Machine-learning estimates (not simulated directly):

[ML-r2SCAN+rVV10 with HSE06 band edges] Al(111) on YAlO3(010) (orthorhombic perovskite structure): n-type Schottky barrier height = 3.2 eV
[ML-r2SCAN+rVV10 with HSE06 band edges] Pb(001)–Bi₂O₃(010) (bismite type) interface: n-type Schottky barrier height = 1.1 eV
[ML-r2SCAN+rVV10 with HSE06 band edges] Pb(001) on SiO2(100) (rutile structure): n-type Schottky barrier height = 1.7 eV
[ML-r2SCAN+rVV10 with HSE06 band edges] Ag(111) on MgF2(101) (rutile structure): n-type Schottky barrier height = 3.1 eV
[ML-r2SCAN+rVV10 with HSE06 band edges] Pb(111)–ZnF₂(110) (rutile type) interface: n-type Schottky barrier height = 0.6 eV
[ML-r2SCAN+rVV10 with HSE06 band edges] Rh(001)–Al₂SiO₅(101) (andalusite type) interface: n-type Schottky barrier height = 3.2 eV
[ML-r2SCAN+rVV10 with HSE06 band edges] Pt(111)–Li₃PO₄(010) (lithiophosphate type) interface: n-type Schottky barrier height = 5.1 eV
[ML-r2SCAN+rVV10 with HSE06 band edges] Rh(111)–C(001) (diamond structure) interface: n-type Schottky barrier height = 4.5 eV